According to ML-r²SCAN+rVV10, the RuO₂(110)–1L-WSi₂N₄ interface has an unrelaxed W_sep of 0.41 J/m².

According to ML-r²SCAN+rVV10, the Ru(101̄0)–1L-WS₂ interface has an unrelaxed W_sep of 1.57 J/m².

At the ML-r²SCAN+rVV10 level, the PdTe₂–1L-GaSe interface shows an unrelaxed W_sep of 0.25 J/m².

According to ML-r²SCAN+rVV10, the NbC(100)–1L-ZrSe₂ interface has an unrelaxed W_sep of 0.95 J/m².

At the ML-r²SCAN+rVV10 level, monolayer GeS on 1T-TaSe2 shows an unrelaxed W_sep of 0.32 J/m².

According to ML-r²SCAN+rVV10, the Os(0001)–1L-antimonene interface has an unrelaxed W_sep of 1.84 J/m².

At the ML-r²SCAN+rVV10 level, the Ti₃C₂Cl₂–1L-SnO interface shows an unrelaxed W_sep of 0.19 J/m².

At the ML-r²SCAN+rVV10 level, the Rh(110)–1L-GaS interface shows an unrelaxed W_sep of 1.44 J/m².

At the ML-r²SCAN+rVV10 level, monolayer PtSe2 on Sc(0001) shows an unrelaxed W_sep of 3.81 J/m².

At the ML-r²SCAN+rVV10 level, the Au(100)–1L-PtS₂ interface shows an unrelaxed W_sep of 0.85 J/m².

At the ML-r²SCAN+rVV10 level, the TiN(110)–1L-PtSe₂ interface shows an unrelaxed W_sep of 1.72 J/m².

According to ML-r²SCAN+rVV10, the PdBi₂–1L-PdSe₂ interface has an unrelaxed W_sep of 0.44 J/m².

According to ML-r²SCAN+rVV10, the TiS₂–1L-ZrNCl interface has an unrelaxed W_sep of 0.23 J/m².

At the ML-r²SCAN+rVV10 level, the Ta₂Se–1L-WSi₂N₄ interface shows an unrelaxed W_sep of 0.35 J/m².

According to ML-r²SCAN+rVV10, the MoSi₂(110)–1L-GaS interface has an unrelaxed W_sep of 0.58 J/m².

At the ML-r²SCAN+rVV10 level, the Cd(0001)–1L-PtSe₂ interface shows an unrelaxed W_sep of 0.57 J/m².

According to ML-r²SCAN+rVV10, monolayer MoS2 on Cu3Au(111) has an unrelaxed W_sep of 0.84 J/m².

At the ML-r²SCAN+rVV10 level, the Ti₃C₂Cl₂–1L-BiOI interface shows an unrelaxed W_sep of 0.22 J/m².

At the ML-r²SCAN+rVV10 level, monolayer TiS3 on Pd(110) shows an unrelaxed W_sep of 1.84 J/m².

According to ML-r²SCAN+rVV10, the Ir(110)–1L-WSSe (S side down) interface has an unrelaxed W_sep of 1.72 J/m².

According to ML-r²SCAN+rVV10, the Au(111)–1L-PtS₂ interface has an unrelaxed W_sep of 0.74 J/m².

According to ML-r²SCAN+rVV10, the CoSi₂(110)–1L-BiOCl interface has an unrelaxed W_sep of 0.27 J/m².

At the ML-r²SCAN+rVV10 level, the TaS₂–1L-α-In₂Se₃ (tetrahedral In down) interface shows an unrelaxed W_sep of 0.25 J/m².

According to ML-r²SCAN+rVV10, the Tl(0001)–1L-phosphorene interface has an unrelaxed W_sep of 0.54 J/m².

According to ML-r²SCAN+rVV10, monolayer GeSe on Ru(10-11) has an unrelaxed W_sep of 3.70 J/m².

At the ML-r²SCAN+rVV10 level, the Rh(111)–1L-α-In₂Se₃ (octahedral In down) interface shows an unrelaxed W_sep of 1.82 J/m².

According to ML-r²SCAN+rVV10, the Al(100)–1L-phosphorene interface has an unrelaxed W_sep of 0.70 J/m².

At the ML-r²SCAN+rVV10 level, monolayer GaTe on Ag(110) shows an unrelaxed W_sep of 0.64 J/m².

According to ML-r²SCAN+rVV10, the ZrSiS–1L-WSe₂ interface has an unrelaxed W_sep of 0.31 J/m².

At the ML-r²SCAN+rVV10 level, monolayer SnO on As(0001) shows an unrelaxed W_sep of 0.22 J/m².

At the ML-r²SCAN+rVV10 level, monolayer phosphorene on Pt(111) shows an unrelaxed W_sep of 2.96 J/m².

According to ML-r²SCAN+rVV10, monolayer GaTe on TaN(100) has an unrelaxed W_sep of 1.34 J/m².